{"compound": "amorphous Fe70P11Si5Ta14", "method": "ML-r²SCAN", "remark": "a learned potential made the glass", "mass density (ρ) [g/cm³]": 9.10}
{"compound": "Co0.72Ta0.18Ag0.1 metallic glass", "method": "ML-r²SCAN", "remark": "a learned potential made the glass", "mass density (ρ) [g/cm³]": 11.20}
{"compound": "amorphous Si48Al30Zr22 oxynitride with 10% N", "method": "ML-r2SCAN+rVV10", "remark": "a learned potential made the glass", "mass density (ρ) [g/cm³]": 3.28}
{"compound": "amorphous Ti54Sb5Sn12Te29", "method": "ML-r2SCAN+rVV10", "remark": "a learned potential made the glass", "mass density (ρ) [g/cm³]": 5.61}
{"compound": "La0.34Ca0.28Si0.38 metallic glass", "method": "ML-r²SCAN", "remark": "a learned potential made the glass", "mass density (ρ) [g/cm³]": 3.93}
{"compound": "amorphous In41As36Zn14W9 oxide", "method": "ML-r2SCAN+rVV10", "remark": "a learned potential made the glass", "mass density (ρ) [g/cm³]": 5.82}
{"compound": "a-Ge0.37As0.22S0.41", "method": "ML-r2SCAN+rVV10", "remark": "a learned potential made the glass", "mass density (ρ) [g/cm³]": 3.81}
{"compound": "amorphous Mo68B17P15", "method": "ML-r²SCAN", "remark": "a learned potential made the glass", "mass density (ρ) [g/cm³]": 8.66}
{"compound": "amorphous aluminum silicon oxynitride (Si/(Al+Si) = 0.32, N/(N+O) = 0.2)", "method": "ML-r2SCAN+rVV10", "remark": "a learned potential made the glass", "mass density (ρ) [g/cm³]": 2.96}
{"compound": "a-As0.09Te0.55Se0.36", "method": "ML-r2SCAN+rVV10", "remark": "a learned potential made the glass", "mass density (ρ) [g/cm³]": 5.23}
{"compound": "a-Zn0.68Ti0.18Al0.08In0.06O1.25", "method": "ML-r2SCAN+rVV10", "remark": "a learned potential made the glass", "mass density (ρ) [g/cm³]": 5.16}
{"compound": "amorphous Ni52Pd34Si14", "method": "ML-r²SCAN", "remark": "a learned potential made the glass", "mass density (ρ) [g/cm³]": 9.46}
{"compound": "Ta0.6Ti0.28B0.12 metallic glass", "method": "ML-r²SCAN", "remark": "a learned potential made the glass", "mass density (ρ) [g/cm³]": 12.40}
{"compound": "Fe0.67Ni0.19B0.14 metallic glass", "method": "ML-r²SCAN", "remark": "a learned potential made the glass", "mass density (ρ) [g/cm³]": 7.68}
{"compound": "amorphous Ge42Mg38B20 oxynitride with 23% N", "method": "ML-r2SCAN+rVV10", "remark": "a learned potential made the glass", "mass density (ρ) [g/cm³]": 3.69}
{"compound": "Ca0.35Ta0.26Zr0.25Ti0.14 metallic glass", "method": "ML-r²SCAN", "remark": "a learned potential made the glass", "mass density (ρ) [g/cm³]": 5.48}